{"compound": "orthorhombic B4GeNb3", "space_group": "Pmmm, #47", "method": "ML-r2SCAN", "real part of the relative permittivity at 633 nm": -0.3}
{"compound": "Ca6Rh2Sn", "space_group": "C2/m", "method": "ML-r2SCAN", "real part of the relative permittivity at 633 nm": -2.1}
{"compound": "BaLa2Co4Sc2", "space_group": "C2/m", "method": "ML-r2SCAN", "real part of the relative permittivity at 633 nm": 1.8}
{"compound": "Zr2Ga3Zn", "space_group": "Cmmm", "method": "ML-r2SCAN", "real part of the relative permittivity at 633 nm": 6.1}